These calculated values have been blurred a little, so none is exact

Formula & Space group & System & Method & Remark & Binding energy for N_O(+3) + S_O(+2) → N_O–S_O(+5) [eV] \\
\hline
monoclinic HfO2 & P21/c & complex of a N_O substitution and S at an O site & approximate HSE06 & N_O–S_O(+5) may not be converged; the host may rearrange around N_O(+3); a level of N_O–S_O may be missing & 1.67 \\